Estimated by a model fitted to DFT

Within ML-estimated HSE06 hybrid DFT, Hf-site W complexed with O-site C in m-hafnia is found to have a binding energy of the complex for C(O)^2- + W(Hf)^0 -> (C(O)-W(Hf))^2- (isolated defects minus complex) of 0.7 eV.
Within ML-estimated HSE06 hybrid DFT, C on N's site next to Si on B's site in h-BN in P63/mmc (remark: shallow levels aren't counted) is found to have an E(0/-) - E_VBM of 4.93 eV.
Within surrogate HSE06 hybrid DFT, H at an interstitial site complexed with a substitutional Te atom in diamond (carbon) is found to have a binding energy of the complex for Te(C)^+ + H(i)^0 -> (Te(C)-H(i))^+ (isolated defects minus complex) of 2.82 eV.
Fe on Ga's site next to interstitial Ga in wurtzite GaN in P63mc was studied in estimated HSE06 hybrid DFT (remark: shallow levels aren't counted), where its E_CBM - E(3+/2+) equals 2.6 eV.
Cl at an interstitial site complexed with a N vacancy defect in aluminum nitride (AlN) was studied in ML-estimated HSE06 hybrid DFT (remark: shallow levels aren't counted), where its E(+/0) - E_VBM equals 2.9 eV.
La on Sn's site next to Zr on Sn's site in rutile SnO2 in P42/mnm was studied in surrogate HSE06 hybrid DFT (remark: shallow levels aren't counted), where its E(0/-) - E_VBM equals 0.91 eV.
Migration of the S(As)–Vac(As) pair in gallium(III) arsenide (GaAs) (-1 charge state) was studied in ML-predicted r2SCAN meta-GGA, where its migration barrier equals 2.49 eV.
Li at an interstitial site complexed with a Ga self-interstitial in monoclinic gallium(III) oxide was studied in surrogate HSE06 hybrid DFT, where its binding energy of the complex for Ga(i)^+ + Li(i)^+ -> (Ga(i)-Li(i))^2+ (isolated defects minus complex) equals -0.13 eV.